The (101̄) surface of PrYZnSi₂Ir in Cm was studied in an ML model of the study of adsorption in HSE06 (starting from r²SCAN's structures), where its adsorption energy of OH by HSE06 equals -1.60 eV.
Within ML-RPBE, the (010) surface of cobalt rhodium selenide (CoRhSe₄) in P2₁/c is found to have an adsorption energy of H by RPBE of 0.13 eV.
The (100) surface of cerium indium telluride (Ce₄InTe₃) in Pm3̄m was studied in ML-RPBE, where its adsorption energy of NH2 by RPBE equals -0.68 eV.
The (001) surface of intermetallic Ta₅Mo₄Co in P4/mmm was studied in ML-RPBE, where its adsorption energy of H by RPBE equals -0.64 eV.